Sc2CrAu [Fm-3m] by ML-r2SCAN+rVV10 -> predicted band gap 0.00 eV
diamond (111) with a Nb$_{3}$Ga$_{2}$ overlayer by ML-r2SCAN with HSE06 band edges (remark: this method failed a lab check) -> electron Schottky barrier 4.02 eV